Predictions of a model fitted to DFT for materials that may not exist

formula  functional  remark  Schottky barrier height for electrons [eV]
P4₂/mnm CrO₂(110) on top of Pnnm FeAs₂(101)  ML-r2SCAN+rVV10 with HSE06 band edges  this method failed a lab check  0.83
Pm3̄n Nb₃Pt(110) on top of F4̄3m BeS(110)  ML-r2SCAN+rVV10 with HSE06 band edges  this method failed a lab check  1.39